Values estimated by a neural network for known or invented materials

[ML-r2SCAN+rVV10] triclinic AsO3 [P1]: energy of formation = -0.97 eV per atom
[ML-DFT (PBEsol)] monoclinic VMo2Cr6 [C2/m]: energy of formation = 0.01 eV per atom
[ML-r2SCAN+rVV10] triclinic NaB7N7(H2AsO2) [P-1]: energy of formation = -1.35 eV per atom
[ML-r2SCAN+U] double perovskite Ca2InTaO6: energy of formation = -3.04 eV per atom